Machine-learning estimates for materials that may not exist (not simulated directly)

Within ML-r2SCAN+rVV10, Mo(110) on LaPO4(001) (monazite structure) (remark: this method failed a lab check) is found to have a work of separation of 1.14 J/m².
Y6Ag2Ge3Ti (C2/m, No. 12) was studied in ML-r2SCAN, where its plasma frequency equals 1.67 eV.
amorphous Ge5Te95 was studied in ML-r2SCAN+rVV10 (remark: a learned potential made the glass), where its density equals 5.69 g/cm³.
SrLa3SbSe4 (P1, No. 1) was studied in ML-HSE06+D3, where its static dielectric constant equals 18.2.